Machine-learning estimates, not calculations

Formula, Symmetry, Case, Functional, Result
alpha-quartz SiO2, -, Sb_Si substitution beside an Al_Si substitution, ML-estimated HSE06, "binding energy, neutral complex from neutral partners 4.63 eV"
4H-SiC, -, interstitial F next to interstitial Li, surrogate HSE06, neutral complex dissociation energy 4.23 eV
polar orthorhombic HfO2, -, nearest-neighbour pair of Si on the Hf sublattice and an interstitial N atom, surrogate HSE06, binding energy of the pair in charge state +4 2.28 eV
zinc-blende InP, F-43m, In vacancy beside O replacing a P atom, ML-estimated HSE06, association energy for O_P(+1) + v_In(-1) → O_P–v_In(0) 1.54 eV
wurtzite GaN, P63mc, one Cl atom in place of a host N atom as a nearest neighbour of a single Zn atom replacing Ga, estimated HSE06, binding energy at E_F = the valence band's top 1.21 eV
bulk 2H-WS2, -, In substituting for W adjacent to substitutional Cu on the W site, ML-predicted HSE06, binding energy (positive if they attract) (Cu_W(-1) + In_W(-2) → Cu_W–In_W(-3)) -0.36 eV
HfZrO4, Pc, "C_Hf-Te_O complex, an ordered alloy", estimated HSE06, binding energy of the complex formed via C_Hf(-4) + Te_O(0) → C_Hf–Te_O(-4) 2.52 eV
germanium, -, complex of Bi at a site normally held by Ge and the F-on-Ge substitution at nearest-neighbour separation, ML-predicted HSE06, "binding energy, neutral complex from neutral partners 1.69 eV"
β-Ga2O3, -, single Cl atom replacing O and substitutional La on the Ga site on neighbouring sites, ML-predicted HSE06, charge-conserving binding energy for Cl_O(+1) + La_Ga(+1) → Cl_O–La_Ga(+2) -0.2 eV
zinc-blende GaAs, -, complex of the Sn_Ga substitutional defect and one Ca atom in place of a host Ga atom at nearest-neighbour separation, estimated HSE06, binding energy when E_F lies at the conduction band's bottom 0.26 eV
m-ZrO2, -, nearest-neighbor pair of tantalum substituting for zirconium and niobium at a zirconium site, estimated HSE06, energy gain upon Nb_Zr(+1) + Ta_Zr(+1) → Nb_Zr–Ta_Zr(+2) -0.1 eV
rock-salt MgO, -, nearest-neighbor pair of a copper atom at an interstitial site and gallium at a magnesium site, surrogate HSE06, binding energy of the pair in charge state 0 1.26 eV
alpha-Al2O3, R-3c, Be interstitial and one Cd atom in place of a host Al atom on neighbouring sites, ML-estimated HSE06, "complex binding energy, Cd_Al(-1) + Be_i(+2) → Cd_Al–Be_i(+1) 1.26 eV"
c-Si, -, Al on Si's site next to interstitial N, ML-predicted HSE06, stabilization energy of the pair in Al_Si(-1) + N_i(+1) → Al_Si–N_i(0) 1.15 eV
wurtzite ZnO, -, substitutional C on the O sublattice next to In replacing a Zn atom, ML-HSE06, binding energy for all-neutral constituents 1.47 eV
InGaZnO4, P2/m, "one O atom in an interstitial position adjacent to Zn at a site normally held by O, an ordered alloy", estimated HSE06, fixed-charge binding energy (q = +1) 2.1 eV